Machine-learning estimates for real and hypothetical materials

We ran ML-r²SCAN on CaPt8Sr2 (space group Amm2) and found that its reflectance at a wavelength of 550 nm is 60.3 %. We ran ML-r²SCAN on AlRhSnZn (space group Pmm2) and found that its reflectance at a wavelength of 550 nm is 52.7 %. When C4FeSr3 (space group C2/m) is calculated with ML-r²SCAN, the reflectance at a wavelength of 550 nm is 34.6 %. When NiPtSc2 (space group P4/mmm) is calculated with ML-r²SCAN, the reflectance at a wavelength of 550 nm is 38.8 %. When Ba3InO9Y2 (space group P-3m1) is calculated with ML-r²SCAN, the reflectance at a wavelength of 550 nm is 5.0 %. We ran ML-r²SCAN on Ca6In2O10V3 (space group Amm2) and found that its reflectance at a wavelength of 550 nm is 25.3 %. When Fe2GeLa5 (space group Pbam) is calculated with ML-r²SCAN, the reflectance at a wavelength of 550 nm is 56.2 %. We ran ML-r²SCAN on AlRhRuSc (space group F-43m) and found that its reflectance at a wavelength of 550 nm is 46.1 %. We ran ML-r²SCAN on Al6IrLaMg4Sr4 (space group I4/mmm) and found that its reflectance at a wavelength of 550 nm is 58.2 %. We ran ML-r²SCAN on GeN2SSc4 (space group P-6m2) and found that its reflectance at a wavelength of 550 nm is 44.3 %. We ran ML-r²SCAN on HfMnRu2 (space group I-4m2) and found that its reflectance at a wavelength of 550 nm is 56.1 %. When Ca4Ag3In (space group Pmm2) is calculated with ML-r²SCAN, the reflectance at a wavelength of 550 nm is 66.1 %. We ran ML-r²SCAN on Ga2Pd13 (space group P-1) and found that its reflectance at a wavelength of 550 nm is 63.9 %. We ran ML-r²SCAN on Ca2Ga4Ge7LiSr2Zn3 (space group P4/nmm) and found that its reflectance at a wavelength of 550 nm is 53.1 %. When BiPTa6 (space group Pm-3) is calculated with ML-r²SCAN, the reflectance at a wavelength of 550 nm is 55.8 %. We ran ML-r²SCAN on Pr6Ni2Bi (space group Immm) and found that its reflectance at a wavelength of 550 nm is 51.6 %. We ran ML-r²SCAN on AuCuPt6 (space group P4/mmm) and found that its reflectance at a wavelength of 550 nm is 71.4 %. We ran ML-r²SCAN on ordered ThNi2Sn1.2Ge0.8 (space group R3) and found that its reflectance at a wavelength of 550 nm is 50.0 %. We ran ML-r²SCAN on Rh3Sb (space group Pm-3m) and found that its reflectance at a wavelength of 550 nm is 68.4 %. We ran ML-r²SCAN on CaPt8Ru8ScZn2 (space group C2/m) and found that its reflectance at a wavelength of 550 nm is 67.9 %. When Zn5NiRuAu4 (space group R-3m) is calculated with ML-r²SCAN, the reflectance at a wavelength of 550 nm is 60.5 %. When Ni4P3Sr2Zn (space group P-4m2) is calculated with ML-r²SCAN, the reflectance at a wavelength of 550 nm is 49.3 %. When GaPdZr2 (space group Cmmm) is calculated with ML-r²SCAN, the reflectance at a wavelength of 550 nm is 52.4 %. When AgAlNi4Zr2 (space group P-3m1) is calculated with ML-r²SCAN, the reflectance at a wavelength of 550 nm is 49.9 %. We ran ML-r²SCAN on Co4Ge2Sc3Zr3 (space group Pm-3) and found that its reflectance at a wavelength of 550 nm is 52.6 %. When Ca2Cu4MgGa3 (space group P-4m2) is calculated with ML-r²SCAN, the reflectance at a wavelength of 550 nm is 73.6 %. We ran ML-r²SCAN on Au6NbPd5 (space group Cmmm) and found that its reflectance at a wavelength of 550 nm is 64.7 %. We ran ML-r²SCAN on BaIrPt3Sn7 (space group P-3m1) and found that its reflectance at a wavelength of 550 nm is 55.5 %. When Bi2CaY3 (space group Immm) is calculated with ML-r2SCAN+rVV10, the reflectance at a wavelength of 550 nm is 37.3 %. We ran ML-r²SCAN on NbTi (space group Pmma) and found that its reflectance at a wavelength of 550 nm is 56.9 %. We ran ML-r²SCAN on Mg5Mn4Si (space group P4/mmm) and found that its reflectance at a wavelength of 550 nm is 61.0 %. When Ag2Hf5Sc5 (space group P4/mmm) is calculated with ML-r²SCAN, the reflectance at a wavelength of 550 nm is 53.2 %.